Crystal & Symmetry & Case & Theory & Remark & Result \\
\hline
junction between InAs1−xPx (x = 0.6875) and In0.8125Ga0.1875As0.5P0.5, pseudomorphic on GaP(001) & - & - & ML-HSE06+SOC & this method failed a lab check & electron barrier from the first layer into the second 0.05 eV \\
CdCl2(0001) (R-3m)/BaCu2O2(100) (I41/amd) & - & - & ML-r2SCAN+rVV10 with HSE06 band edges & - & valence offset (film less substrate) -4.00 eV \\
CrAlZnS4 & P4122, #91 & V_{Al}^{0}, Al-rich & ML-r²SCAN & - & formation energy 6.31 eV \\
monolayer GaTe on Ir(110) & - & - & ML-r2SCAN+rVV10 & - & unrelaxed work of separation 1.65 J/m² \\